# Estimates from a network trained on simulations for possibly hypothetical materials

With ML-r2SCAN+rVV10 shifted to the HSE06 gap, we obtain for BaMg2CdSe4 [Cmcm, orthorhombic] an Abbe number of 11.7. With ML-r2SCAN+rVV10 shifted to the HSE06 gap, we obtain for BaGaAlSe4 [P4/nbm, tetragonal] an Abbe number of 15.3. With ML-r2SCAN shifted to the HSE06 gap with spin–orbit coupling, we obtain for YInBr6 [C2] an Abbe number of 19.3. With ML-r2SCAN shifted to the HSE06 gap, we obtain for CuZn2F12 [C2/c, monoclinic] an Abbe number of 5.83.